Approximate values from a learned model for possibly hypothetical materials (not calculations):

With ML-r2SCAN+rVV10, we obtain for In$_2$Te$_3$PdRuAu$_3$ in P1, no. 1 an ε″ (interband, 0.75 eV) of 29.1.
With ML-r2SCAN+rVV10, we obtain for AlAuRb$_2$Cl$_6$ in C2, no. 5 an atomization energy per atom with SOC of 3.48 eV per atom.
Calculations on Sn$_2$NaAgBr$_6$ in R3, no. 146 with ML-r2SCAN+rVV10 yield an estimated smallest direct band-gap energy E$_g$,dir of 2.88 eV.
Calculations on Ga$_{0.4375}$In$_{0.5625}$As/InAs on a (001) GaAs substrate with ML-HSE06 with spin–orbit coupling yield an estimated energy gap of InAs of 0.362 eV.